compound & space group & case & functional & remark & result \\
\hline
glassy Si$_{19.6}$Sc$_{11.7}$Ta$_{6.4}$O$_{41.1}$N$_{21.2}$ & - & - & an ML model of a learned potential & - & mass density ρ$_{m}$ 4.12 g/cc \\
Pd6Pt3Sn & P21/m & - & ML-DFT (r2SCAN) & - & bulk modulus K 198 GPa \\
MgWO$_{4}$ & P2/c & H$_\text{i}$ center, at the chemical potential limit most favorable to the defect & ML-r2SCAN with HSE06 band edges & further charges may be stable & formation energy with the Fermi level at midgap -0.12 eV \\
Ca$_{3}$N$_{2}$ & C222$_{1}$ & V$_\text{N}^{×}$ center, in the nitrogen-rich limit & ML-DFT (r2SCAN) & - & formation energy E$_{f}$ 2.44 eV \\